Surrogate-model predictions

cubic diamond (C), single Zn atom replacing C next to N substituting for C by ML-HSE06 (remark: shallow levels aren't counted) -> 0/-1 thermodynamic level (from VBM) 1.77 eV
alpha-quartz SiO2 [P3221], complex of As replacing an O atom and a Hf atom occupying a Si site by estimated HSE06 (remark: shallow levels aren't counted) -> transition level for +2/+1 relative to the VBM 1.59 eV
α-SnO [P4/nmm], first-neighbour pair formed by a single Mn atom replacing Sn and one Fe atom in an interstitial position by ML-estimated HSE06 (remark: shallow levels aren't counted) -> transition level for +2/+1 relative to the VBM 0.06 eV
monoclinic HfO2, Hf occupying one O site adjacent to a single In atom replacing Hf by ML-HSE06 (remark: shallow levels aren't counted) -> energy of the -2/-3 transition above the valence band top 5.26 eV